Learned estimates of DFT results for known or invented materials.

YbSc₂O₄Cl (No. 123); ML-r²SCAN; electron effective mass in the ab plane 21 m0
Cs15Zn2CdAg15As12 (Pnma); ML-r2SCAN+rVV10; estimated minimum direct band gap with spin-orbit coupling 1.3 eV
CoAl(110)/La₂O₃(0001) (A-type sesquioxide type) stack; ML-r2SCAN+rVV10 (remark: this method failed a lab check); Young contact angle θY 125 degrees
CrS3 (P21/m); ML-r2SCAN+rVV10; stiffness matrix element C44 13 GPa
BaMgO₂ (No. 63), substitutional Al on the Mg site; ML-r2SCAN with HSE06 band edges (remark: further charges may be stable); donor ionization energy (0/+) 0.0 eV
Co₁₆Cu₇PtW₈ (No. 123); ML-r²SCAN; ρλ figure of merit along the worst transport axis 41 ×10⁻¹⁶ Ω m²
Rh₂NiGa (No. 123); ML-r²SCAN; Debye temperature from the first moment of the phonon density of states 330 K
SiTeO (No. 14); ML-GW (G0W0@r2SCAN); estimated minimum direct band gap with spin-orbit coupling 3.9 eV